Machine-learning estimates, not calculations

| Crystal | Symmetry | System | Theory | Remark | Result |
|---|---|---|---|---|---|
| CuAu-I ordered InGaAs2 | P-4m2 | B_Ga-La_Ga pair, an ordered alloy | ML-estimated HSE06 | - | binding energy when E_F lies at the valence band's top 0.28 eV |
| wurtzite GaN | - | extra Ga atom between lattice sites immediately neighbouring a vacant N site | ML-estimated HSE06 | shallow levels aren't counted | ε(+1/0) above the valence band maximum 2.59 eV |
| polar orthorhombic HfO2 | - | complex of a Ti atom occupying a Hf site and an extra, interstitial Na atom | surrogate HSE06 | shallow levels aren't counted | energy of the +1/0 transition above the valence band top 3.44 eV |
| silicon | - | Ag on Si's site next to interstitial Cu | ML-estimated HSE06 | - | neutral-state association energy 1.23 eV |